Estimated by a model fitted to DFT

ML-estimated r2SCAN+rVV10 gives CuInTe$_2$(001) (I-42d)/AlSb(100) (F-43m) a work per unit area to separate the interface into two free surfaces of 1.94 J/m2.

ML-estimated r2SCAN+rVV10 predicts that V$_2$GaC(0001) (P6$_3$/mmc)/YSi(010) (Cmcm) has a work per unit area to separate the interface into two free surfaces of 2.8 J/m2.